Estimated by a model fitted to DFT

A complex of sodium on the hafnium site and substitutional strontium on the hafnium sublattice in monoclinic HfO2 was studied in estimated HSE06, where its fixed-charge binding energy for Na_Hf(-1) + Sr_Hf(-2) → Na_Hf–Sr_Hf(-3) equals 0.73 eV.
Within ML-predicted HSE06, a nearest-neighbor pair of Zn on the Si site and As on the Si site in 4H-SiC (remark: shallow levels aren't counted) is found to have a 0/-1 level relative to the VBM of 0.69 eV.
Within ML-predicted HSE06, Be on In's site next to interstitial K in zinc-blende InP is found to have a binding energy for Be_In(-1) + K_i(+1) → Be_In–K_i(0) of 0.45 eV.
Within ML-HSE06, the first-neighbour pair formed by the Ni_i defect and the Ni_i defect in cubic Y2O3 (Ia-3) (remark: shallow levels aren't counted) is found to have a +1/0 level, VBM-referenced of 3.13 eV.
A complex of substitutional O on the C sublattice and a Te_C substitution in diamond was studied in surrogate HSE06, where its reaction energy gain for O_C(0) + Te_C(0) → O_C–Te_C(0) equals 5.64 eV.
The Ti_Zn-F_i pair in crystalline InGaZnO4, with Ga and Zn ordered in rows was studied in estimated HSE06 (remark: shallow levels aren't counted), where its +2/+1 transition level relative to the CBM (downward) equals 2.82 eV.
A P atom occupying a Se site paired with a N_i interstitial in bulk 2H-WSe2 was studied in ML-estimated HSE06, where its binding energy of the neutral pair equals 1.74 eV.
Within ML-estimated HSE06, the Si_Zr-W_Zr pair in monoclinic ZrO2 (remark: shallow levels aren't counted) is found to have a -2/-3 thermodynamic level below the CBM of 0.02 eV.
Within ML-predicted HSE06, Sc on Si's site next to interstitial Si in silicon (remark: shallow levels aren't counted) is found to have a thermodynamic +1/-1 level above the valence band of 1.12 eV.
The Cr_Si-V_Si pair in fluorite-type CoSi2 was studied in surrogate r2SCAN, where its migration barrier equals 1.98 eV.
The Cd-on-Ga substitution and one H atom in an interstitial position on neighbouring sites in β-Ga2O3 was studied in estimated HSE06 (remark: shallow levels aren't counted), where its transition level above valence band (+1/0) equals 0.57 eV.
Se_Au–V_Au pair in Au (fcc) was studied in surrogate r2SCAN, where its migration barrier equals 0.49 eV.